Surrogate-model predictions

At the ML-predicted r2SCAN+rVV10 level, tetragonal NdOCl(001) deposited on cubic KI(100) shows an ideal work of separation (W_sep) of 0.2 J m-2.